the Sb2S3(101) (Pnma)/CuInS2(101) (I-42d) interface was studied in ML-r2SCAN+rVV10 with HSE06 band edges, where its valence band offset ΔE_v (positive if lower in CuInS2) equals -0.65 eV.

Within ML-r2SCAN+rVV10 with HSE06 band edges, the Rb2O(111) (Fm-3m)/Ba3V2O8(0001) (R-3m) interface is found to have a valence band offset ΔE_v (positive if lower in Ba3V2O8) of 2.36 eV.

Within ML-r2SCAN+rVV10 with HSE06 band edges, P4/nmm LaOF(100) on F-43m GaSb(110) is found to have a valence band offset ΔE_v (positive if lower in GaSb) of -3.75 eV.

Within ML-r2SCAN+rVV10 with HSE06 band edges, Fm-3m PbTe(100) on Fm-3m NaCl(100) is found to have a valence band offset ΔE_v (positive if lower in NaCl) of 3.24 eV.

the Bi12GeO20(100) (I23)/NaYS2(0001) (R-3m) interface was studied in ML-r2SCAN+rVV10 with HSE06 band edges, where its valence band offset ΔE_v (positive if lower in NaYS2) equals -0.81 eV.

the TiO2(110) (P4_2/mnm)/ScAlN2(100) (Pmc2_1) [wurtzite (11-20)] interface, fit 2 was studied in ML-r2SCAN+rVV10 with HSE06 band edges, where its valence band offset ΔE_v (positive if lower in ScAlN2) equals -1.38 eV.

Within ML-r2SCAN+rVV10 with HSE06 band edges, the SrZn2As2(0001) (P-3m1)/KErS2(0001) (R-3m) interface (remark: 4f levels left out) is found to have a valence band offset ΔE_v (positive if lower in KErS2) of -0.71 eV.

Within ML-r2SCAN+rVV10 with HSE06 band edges, the SrMg2N2(0001) (P-3m1)/ZrO2(111) (Fm-3m) interface is found to have a valence band offset ΔE_v (positive if lower in ZrO2) of 3.01 eV.

the CdS(110) (F-43m)/Cs2HgO2(001) (I4/mmm) interface was studied in ML-r2SCAN+rVV10 with HSE06 band edges, where its valence band offset ΔE_v (positive if lower in Cs2HgO2) equals -1.88 eV.

the CaMg2Sb2(0001) (P-3m1)/RbTmS2(0001) (R-3m) interface was studied in ML-r2SCAN+rVV10 with HSE06 band edges (remark: 4f levels left out), where its valence band offset ΔE_v (positive if lower in RbTmS2) equals -0.71 eV.

the Ag2SeO4(011) (Fddd)/Si(110) (Fd-3m) interface was studied in ML-r2SCAN+rVV10 with HSE06 band edges, where its valence band offset ΔE_v (positive if lower in Si) equals -1.52 eV.

the GeSe(100) (Pnma)/GaP(100) (F-43m) interface was studied in ML-r2SCAN+rVV10 with HSE06 band edges, where its valence band offset ΔE_v (positive if lower in GaP) equals -0.01 eV.

Within ML-r2SCAN+rVV10 with HSE06 band edges, the La2O3(01-11) (P-3m1)/WSe2(0001) (P6_3/mmc) interface is found to have a valence band offset ΔE_v (positive if lower in WSe2) of -1.15 eV.

Cmc21 Ca3Ti2O7(100) on Pnma CaSnO3(010) was studied in ML-r2SCAN+rVV10 with HSE06 band edges, where its valence band offset ΔE_v (positive if lower in CaSnO3) equals 0.10 eV.

Fd-3m Ca2Ta2O7(100) on I-42d CuPN2(101) was studied in ML-r2SCAN+rVV10 with HSE06 band edges, where its valence band offset ΔE_v (positive if lower in CuPN2) equals -0.11 eV.

the WS2(0001) (P6_3/mmc)/RbTbSe2(0001) (R-3m) interface was studied in ML-r2SCAN+rVV10 with HSE06 band edges (remark: 4f levels left out), where its valence band offset ΔE_v (positive if lower in RbTbSe2) equals -1.07 eV.

the AlGaAs2(112) (P-4m2) [zincblende (110)]/Ge(100) (Fd-3m) interface, fit 4 was studied in ML-r2SCAN+rVV10 with HSE06 band edges, where its valence band offset ΔE_v (positive if lower in Ge) equals -0.86 eV.

Fm-3m LiF(100) on F-43m InP(100), fit 2 was studied in ML-r2SCAN+rVV10 with HSE06 band edges, where its valence band offset ΔE_v (positive if lower in InP) equals -5.31 eV.

Within ML-r2SCAN+rVV10 with HSE06 band edges, the Cu2O(110) (Pn-3m)/Mg3NF3(100) (Pm-3m) interface is found to have a valence band offset ΔE_v (positive if lower in Mg3NF3) of 1.61 eV.

Within ML-r2SCAN+rVV10 with HSE06 band edges, the SrN2O6(111) (Pa-3)/CaZrO3(010) (Pnma) interface is found to have a valence band offset ΔE_v (positive if lower in CaZrO3) of -1.97 eV.

Within ML-r2SCAN+rVV10 with HSE06 band edges, the GeSb2Te4(0001) (R-3m)/InTaO4(010) (P2/c) interface is found to have a valence band offset ΔE_v (positive if lower in InTaO4) of 2.86 eV.

Within ML-r2SCAN+rVV10 with HSE06 band edges, Fm-3m LiCl(100) on Pnma Ca2Si(001) is found to have a valence band offset ΔE_v (positive if lower in Ca2Si) of -5.35 eV.

the BiFeO3(11-20) (R3c)/InP(110) (F-43m) interface was studied in ML-r2SCAN+rVV10 with HSE06 band edges, where its valence band offset ΔE_v (positive if lower in InP) equals -1.52 eV.

Within ML-r2SCAN+rVV10 with HSE06 band edges, the ZnS(110) (F-43m)/LiC(101) (Immm) interface is found to have a valence band offset ΔE_v (positive if lower in LiC) of 1.44 eV.

the La2TiO5(001) (Pnma)/YScO3(001) (Pnma) interface was studied in ML-r2SCAN+rVV10 with HSE06 band edges, where its valence band offset ΔE_v (positive if lower in YScO3) equals -0.48 eV.

the Cs2O(0001) (R-3m)/AlAs(111)B (F-43m) interface, fit 2 was studied in ML-r2SCAN+rVV10 with HSE06 band edges, where its valence band offset ΔE_v (positive if lower in AlAs) equals 0.72 eV.

Within ML-r2SCAN+rVV10 with HSE06 band edges, the InSe(0001) (P6_3/mmc)/Na2Se(111) (Fm-3m) interface is found to have a valence band offset ΔE_v (positive if lower in Na2Se) of -0.79 eV.

P4/nmm LaOF(001) on I41/amd Mg2NF(001) was studied in ML-r2SCAN+rVV10 with HSE06 band edges, where its valence band offset ΔE_v (positive if lower in Mg2NF) equals -1.97 eV.

Within ML-r2SCAN+rVV10 with HSE06 band edges, the SrH2(011) (Pnma)/SnO2(100) (P4_2/mnm) interface is found to have a valence band offset ΔE_v (positive if lower in SnO2) of 1.52 eV.

Within ML-r2SCAN+rVV10 with HSE06 band edges, the KN3(100) (I4/mcm)/PbSe(100) (Fm-3m) interface is found to have a valence band offset ΔE_v (positive if lower in PbSe) of -2.28 eV.

Pbam Ca2SnO4(010) on P42/mnm TiO2(100) was studied in ML-r2SCAN+rVV10 with HSE06 band edges, where its valence band offset ΔE_v (positive if lower in TiO2) equals -0.45 eV.

Within ML-r2SCAN+rVV10 with HSE06 band edges, the CaCl2(010) (Pnnm)/GaP(110) (F-43m) interface is found to have a valence band offset ΔE_v (positive if lower in GaP) of -2.99 eV.